{"formula": "Ba₁₂H₁₁NO₄", "sg": "P-1", "xc": "ML-r²SCAN+rVV10", "effective mass of a hole (m*_h) [m₀]": 1.90}
{"formula": "KErMo2O8", "sg": "C2/c", "xc": "ML-r2SCAN", "effective mass of a hole (m*_h) [m₀]": 4.1}
{"formula": "URe₃I₄F₈", "sg": "C2/c", "xc": "ML-r²SCAN+rVV10", "effective mass of a hole (m*_h) [m₀]": 5.9}
{"formula": "Sr₆PoIr₂O₁₅", "sg": "C2/c", "xc": "ML-r2SCAN", "effective mass of a hole (m*_h) [m₀]": 9.7}